Values estimated by a neural network for real and hypothetical materials (not simulated directly).

Task: estimate the ML-r²SCAN result for Sn3Co2Ir4 (C2/m).
Answer: ρλ along the worst axis 34 ×10⁻¹⁶ Ω m²

Q: What does ML-r²SCAN+rVV10 give for ZrMnS4 (Amm2)?
A: The ρλ along the worst axis is 551 ×10⁻¹⁶ Ω m².

Q: What does ML-r²SCAN give for Pt2Cu3Au3 (Immm)?
A: The ρλ along the worst axis is 12 ×10⁻¹⁶ Ω m².

Task: estimate the ML-r²SCAN result for Ca6Pd3Ru3W3N8 (P4/mmm).
Answer: ρλ along the worst axis 196 ×10⁻¹⁶ Ω m²

Task: estimate the ML-r²SCAN result for Fe2CoB3 (Pnma).
Answer: ρλ along the worst axis 26 ×10⁻¹⁶ Ω m²

Q: What does ML-r²SCAN give for Mg4AgSn (C2/c)?
A: The ρλ along the worst axis is 21 ×10⁻¹⁶ Ω m².

Task: estimate the ML-r²SCAN+rVV10 result for Ta2NTe2 (P-3m1).
Answer: ρλ along the worst axis 106 ×10⁻¹⁶ Ω m²

Task: estimate the ML-r²SCAN result for Zn3Ga2Ge3 (P-1).
Answer: ρλ along the worst axis 37 ×10⁻¹⁶ Ω m²

Task: estimate the ML-r²SCAN result for GeAgSrZn (I-4m2).
Answer: ρλ along the worst axis 32 ×10⁻¹⁶ Ω m²

Task: estimate the ML-r²SCAN result for Ti4RuBi2 (I4/mcm).
Answer: ρλ along the worst axis 70 ×10⁻¹⁶ Ω m²

Q: What does ML-r²SCAN give for Zr4Co2Si2Te3Pb2 (Amm2)?
A: The ρλ along the worst axis is 153 ×10⁻¹⁶ Ω m².

Q: What does ML-r²SCAN give for SnPd6Se8 (P-3)?
A: The ρλ along the worst axis is 70 ×10⁻¹⁶ Ω m².

Task: estimate the ML-r²SCAN result for Li3FeSe4S4 (P-6m2).
Answer: ρλ along the worst axis 287 ×10⁻¹⁶ Ω m²

Task: estimate the ML-r²SCAN result for Zr9Ti3Zn24Si2Pt3 (Pc).
Answer: ρλ along the worst axis 61 ×10⁻¹⁶ Ω m²

Task: estimate the ML-r²SCAN result for Eu4Ir (I41/amd).
Answer: ρλ along the worst axis 55 ×10⁻¹⁶ Ω m²

Q: What does ML-r²SCAN give for AuPdPt4 (C2/m)?
A: The ρλ along the worst axis is 9 ×10⁻¹⁶ Ω m².